Surrogate-model predictions for known or invented materials.

We ran ML-r²SCAN with HSE06 band edges on the Y3Ge5–GaN (0001) interface (remark: this method failed a lab check) and found that its φBn is 1.0 eV.
When a-B2O3-SiO2-K2O-WO3 (37.8 mol% B2O3, 13.3 mol% WO3 and 10.4 mol% K2O, balance SiO2) is calculated with ML-r²SCAN+rVV10 (remark: a learned potential made the glass), the Young's modulus is 32 GPa.